Machine-learned estimates follow: all values approximate what the named method would give, and none is a calculation or measurement. Some random noise has been added.

System: an interface between YTe (relaxed from COD 9008769) and Si(111) containing Zn on a host lattice site (remark: an idealized interface); functional: ML-predicted r2SCAN; segregation energy (dopant energy at the best interface site minus that inside the semiconductor): -1.8 eV.
For a system consisting of an interstitial Mn atom at the plane of contact between HfRu and Si(001) (remark: an idealized interface), the ML-predicted r2SCAN minimum segregation energy (interface minus semiconductor interior, at the most favourable site) is -2.26 eV.
ML-predicted r2SCAN predicts the segregation energy (final minus initial energy as the dopant leaves the semiconductor interior for the best interface site) for a single Cr interstitial sitting between the NiSi2 (fluorite type) film and the SiGe(110) surface (remark: an idealized interface) to be -2.53 eV.
The ML-predicted r2SCAN prediction for the interfacial dopant segregation energy of one vanadium atom in an interstitial position at the Pd2Si (Fe2P type)/Ge(111) interface (remark: an idealized interface) is about -2.56 eV.
The table lists the ML-predicted r2SCAN energy of segregation (dopant at the optimal interface site minus dopant in the semiconductor) for Os (hcp) on Si(111) with Zn substituting for Si at the interface (remark: an idealized interface) as -1.87 eV.
With the ML-predicted r2SCAN functional, the interface segregation energy (referenced to the dopant inside the semiconductor, negative if the best interface site attracts it) for the Mg (hcp)/Si(110) interface with the Co_i defect (remark: an idealized interface) works out to about -1.4 eV.
The value we adopt for the ML-predicted r2SCAN best-site segregation energy of a single Mo interstitial at the Hf/Si(001) interface (remark: an idealized interface) is about -1.89 eV.
The segregation energy (best interface site versus semiconductor bulk, negative values favour pile-up) obtained with ML-predicted r2SCAN for the Te-on-Si substitution placed at the VN-on-Si(001) interface (remark: an idealized interface) is -2.6 eV.
In the case of amorphous PrYO3 on Ge(001) with substitutional Bi on the Ge site at the interface (remark: an idealized interface; a learned potential made the glass), the dopant segregation energy from ML-predicted r2SCAN is -1.8 eV.
At the ML-predicted r2SCAN level, the segregation energy (dopant energy at the best interface site minus that inside the semiconductor) for one Ta atom in an interstitial position sitting between the PtAl2 film and the Ge(001) surface (remark: an idealized interface) is about -3.7 eV.
ML-predicted r2SCAN | Al at an interstitial site at the interface of Ge(111) with an overlayer of Ru (remark: an idealized interface) | segregation energy | about -2.4 eV
The ML-predicted r2SCAN minimum segregation energy (interface minus semiconductor interior, at the most favourable site) for the PdGa/Si(111) interface with the B_i defect (remark: an idealized interface) is about -2.8 eV.
With ML-predicted r2SCAN, the interface segregation energy for Sb on a host lattice site at the interface of Ge(110) with an overlayer of LaSi (FeB type) (remark: an idealized interface) is -1.8 eV.
The short answer is that the ML-predicted r2SCAN segregation energy (negative when the best interface site is more stable than a site inside the semiconductor) for Al substituting for Si placed at the amorphous Tb2O3-on-Si(001) interface (remark: an idealized interface; a learned potential made the glass) is -1.5 eV.
Note that the ML-predicted r2SCAN segregation energy (final minus initial energy as the dopant leaves the semiconductor interior for the best interface site) for the Cr interstitial at an interface site in the Hf (hcp)/Si(001) stack (remark: an idealized interface) is -1.76 eV.
ML-predicted r2SCAN | an interface between TaGe2 and Si(110) containing an interstitial vanadium atom (remark: an idealized interface) | best-site segregation energy (interface minus semiconductor interior) | -2.6 eV
The ML-predicted r2SCAN value of the solute segregation energy (energy with the dopant at its preferred interface site less that with it in the semiconductor) for one C atom in place of a host Si atom placed at the amorphous Hf0.7Ga0.3O1.85-on-SiGe3(001) interface (remark: an idealized interface; a learned potential made the glass) is -1.2 eV.
The ML-predicted r2SCAN functional places the interface segregation energy for the B-on-Si substitution at an interface site in the Y/Si(110) stack (remark: an idealized interface) at -0.67 eV.
